# Approximate values from a learned model for materials that may not exist (not simulated directly)

1. lithium manganese beryllium chloride LiMn<sub>2</sub>Be<sub>2</sub>Cl<sub>9</sub> (space group No. 143): ML-r2SCAN+U+rVV10 and PBEsol+U centre of the most intense infrared absorption band 574 1/cm
2. GaTiF6 (space group Pm): ML-r2SCAN+U and HSE06 centre of the most intense infrared absorption band 523 1/cm
3. MgSr<sub>2</sub>TeO<sub>6</sub> (space group No. 14): ML-r2SCAN+U and HSE06 centre of the most intense infrared absorption band 558 1/cm
4. Nd2InO3N (space group I4mm): ML-r²SCAN centre of the most intense infrared absorption band 228 1/cm